# ML estimates for known or invented materials (not first-principles results)

[ML-r2SCAN] YNi2Sc2 (I4/mmm, tetragonal): Drude plasma energy (maximum over directions) = 3.9 eV
[ML-r2SCAN] As2CuHg (Pmc2_1, orthorhombic): Drude plasma energy (maximum over directions) = 5.4 eV
[ML-r2SCAN] Ca2AgPt2 (Immm): Drude plasma energy (maximum over directions) = 5.2 eV
[ML-r2SCAN] La3Cu2AuGa3 (P-62m, hexagonal): Drude plasma energy (maximum over directions) = 3.2 eV